Surrogate-model predictions

Crystal  Symmetry  Case  Functional  Remark  Result
wurtzite GaN  P63mc  B occupying one Ga site immediately neighbouring a single B atom replacing Ga  ML-estimated HSE06  shallow levels aren't counted  +1/0 thermodynamic level (from VBM) 0.6 eV
monoclinic HfO2  -  Cu_i-H_i complex  surrogate HSE06  shallow levels aren't counted  position of the +3/+2 level above the VBM 2.06 eV
baddeleyite (ZrO2)  -  nearest-neighbor pair of an extra, interstitial cobalt atom and an In_Zr substitution  ML-estimated HSE06  shallow levels aren't counted  transition level for +2/+1 relative to the VBM 1.43 eV
α-quartz SiO2  -  one As atom in place of a host Si atom in the first coordination shell of an interstitial Li atom  surrogate HSE06  shallow levels aren't counted  position of the +2/+1 level above the VBM 2.83 eV
β-Ga2O3  C2/m  Re substituting for Ga next to a F interstitial  ML-estimated HSE06  shallow levels aren't counted  thermodynamic charge transition level (+2/+1) from the valence band 1.84 eV
sapphire (Al2O3)  -  N_O-Si_O complex  ML-HSE06  shallow levels aren't counted  ε(-2/-3) above the valence band maximum 5.48 eV
sinoite (Si2N2O)  -  nearest-neighbor pair of calcium at a silicon site and substitutional carbon on the nitrogen sublattice  ML-estimated HSE06  shallow levels aren't counted  ε(-2/-3) above the valence band maximum 4.47 eV
bixbyite In2O3  -  first-neighbour pair formed by one N atom in place of a host O atom and an interstitial Cu atom  ML-predicted HSE06  shallow levels aren't counted  position of the +2/+1 level above the VBM 1.19 eV
crystalline InGaZnO4, with Ga and Zn ordered in rows  -  Br occupying one O site and S substituting for O side by side  ML-estimated HSE06  shallow levels aren't counted  +5/+3 charge-state transition energy above the VBM 0.27 eV
diamond cubic Si  Fd-3m  As on the Si sublattice and substitutional Ni on the Si site on neighbouring sites  estimated HSE06  shallow levels aren't counted  thermodynamic charge transition level (+1/0) from the valence band 0.47 eV
hafnon, HfSiO4  -  Al_Si substitution next to carbon on the oxygen site  ML-estimated HSE06  shallow levels aren't counted  ε(0/-1) referenced to the valence band edge 3.62 eV
β-Si3N4  -  interstitial Be and one P atom in place of a host Si atom on neighbouring sites  ML-predicted HSE06  shallow levels aren't counted  +3/+1 thermodynamic level (from VBM) 1.76 eV
B1 MgO  -  nearest-neighbour pair of B on the Mg sublattice and Cl occupying one O site  estimated HSE06  shallow levels aren't counted  position of the 0/-1 level above the VBM 6.04 eV
CaF2  Fm-3m  single Ni interstitial with the Nb-on-Ca substitution as its nearest neighbour  surrogate HSE06  shallow levels aren't counted  transition level above valence band (+1/0) 7.12 eV
rutile GeO2  -  cadmium replacing a germanium atom paired with niobium replacing a germanium atom  ML-estimated HSE06  shallow levels aren't counted  0/-1 thermodynamic level (from VBM) 0.9 eV
tetragonal SnO  -  As on O's site next to Te on O's site  estimated HSE06  shallow levels aren't counted  ε(+1/0) above the valence band maximum 0.21 eV